Surrogate-model predictions for real and hypothetical materials (not first-principles results).

With ML-r²SCAN, we obtain for amorphous Si47La36Sr17 oxynitride with 6% N (remark: a learned potential made the glass) an estimated gap with tail states of 3.9 eV.